Estimates, from a fitted model

For each compound: ML-estimated band gap [eV]; ML-estimated room-temperature thermal conductivity [W/mK]; ML-estimated formation energy [eV per atom]
Ho0.5Cr2.5O4 is 2.58 4.02 -2.57
Ni2Ti3O8 is 2.46 3.80 -2.65
TbTa2BiO8 is 3.42 1.45 -2.91
Al0.8In0.2P is 2.41 17.5 -0.69
Pb0.69Ge0.31Se is 0.36 0.74 -0.43
Tb2CoTeO6 is 2.62 1.51 -2.58
Rb(GeS2)2 is 2.85 1.32 -0.76
HgGa4As0.75Sb3.25Te is 0.47 2.28 -0.24
Ba2ZnO2Br2 is 3.81 1.33 -2.54
PbSiO4 is 2.77 7.3 -1.94
Ca2SbN3 is 2.28 6.6 -0.73
BSb4P3 is 0.71 6.1 -0.01
SrLa2Al2O7 is 5.14 3.87 -3.62
Cs2NaInF0.3Cl5.7 is 4.93 0.78 -2.02
YHf0.8Ge0.2N2 is 2.16 10.0 -1.85
KFe2Bi0.99Y0.01O5 is 1.81 2.96 -1.64
YTaPb2O6 (space group P21/c, monoclinic) is 3.12 1.37 -2.56
La4Mn(SbS5)2 is 1.55 0.98 -1.67
I0.2Br0.8 is 1.90 0.67 -0.16
RbTi(AuTe2)2 is 0.70 0.55 -0.55
DyCr0.7Rh0.3O3 is 2.08 2.66 -2.97
Ba2BiInTe5 (space group Cmc21, orthorhombic) is 1.19 0.467 -1.06
AgRhSe2 is 0.52 1.25 -0.35
Ba6Sm5S10N2O6 is 2.12 1.24 -2.42
RuSi0.55Ge0.45 is 0.20 6.8 -0.53
Na2CdGeS4 is 2.93 1.52 -0.95
K4(HfSe5)3 is 1.90 1.01 -1.10
AgInSeO0.15S0.85 is 1.53 0.54 -0.52
Ba3SmIn0.95Ga0.05S6 is 2.83 0.71 -2.07
MnO8P3Y is 4.96 2.41 -2.72
Cs2In1.2Al0.8Cl6 is 3.74 0.404 -1.85
Cs3.6K0.4SiTe4 is 2.30 0.422 -1.04